formula & space group & theory & Drude plasma energy ħΩ_p [eV] \\
\hline
ordered Au$_7$In$_{0.5}$Al$_{0.5}$ & Amm2 & ML-r2SCAN & 6.5 \\
Al$_2$MgSc$_6$ & P4$_2$/mnm & ML-r2SCAN & 1.9 \\
Ru$_3$Pb$_3$O$_{10}$ & C2 & ML-r2SCAN & 1.3 \\
Ni$_4$HfNb$_2$Ge$_4$ & Immm & ML-r2SCAN & 2.1 \\
La$_2$NiSi$_3$Sn$_4$ & P-4m2 & ML-r2SCAN & 4.2 \\
La$_4$BRu$_3$C$_8$ & R3m & ML-r2SCAN & 1.8 \\
Y3MgSbPd15 & P4/mmm & ML-r2SCAN & 3.5 \\
MgLa$_2$Ba & P4mm & ML-r2SCAN & 2.4 \\
Cu$_2$Pt$_3$Pd$_4$ & P-1 & ML-r2SCAN & 3.9 \\
LaAu2CaRu & P4/nmm & ML-r2SCAN & 3.3 \\
GaTiZr$_2$ & P4/mmm & ML-r2SCAN & 2.7 \\
Al$_3$Mo$_2$Sc$_4$C$_3$ & C2/c & ML-r2SCAN & 2.4 \\